Machine-learning estimates, not calculations

- YGa₂(0001)/ThGe(100) stack: estimated r2SCAN+rVV10 interfacial work of separation 1.95 J/m2
- Pd(110)/CaCd₂P₂(10-11) stack: estimated r2SCAN+rVV10 (remark: this method failed a lab check: work of separation) interfacial work of separation 2.47 J/m2